* Sm2Be2Hg2Ge2O11 (Pnma): ML-r2SCAN meta-GGA minimum lattice contribution to the thermal conductivity 1.14 W/(m K)
* Cu$_{3}$S$_{2}$Te (Imm2): ML-r2SCAN meta-GGA cell volume per atom 19.6 Å^3/atom
* CaP2O6 (Pmm2): ML-r2SCAN meta-GGA infrared intensity sum 6127 km/mol
* Zr3TaTe8 (R-3m): ML-r2SCAN+rVV10 550 nm reflectance 27.3 %
* CsAgSeBr6 (P312): ML-r2SCAN+rVV10 predicted minimum direct energy gap 2.11 eV
* SeFe2P2 (I4/mmm): ML-r2SCAN meta-GGA vibrational zero-point energy 49.5 meV per atom
* Hf$_{3}$In$_{3}$Ni$_{4}$Pt$_{2}$Zn$_{6}$ (Cm): ML-r2SCAN meta-GGA imaginary part of the interband dielectric function at 5 eV 9.0
* NP$_{3}$Sr$_{6}$ (R$\bar{3}$), T/K = 300: ML-r2SCAN+rVV10 wave-like tunneling share of κ$_{L}$ in percent 9.9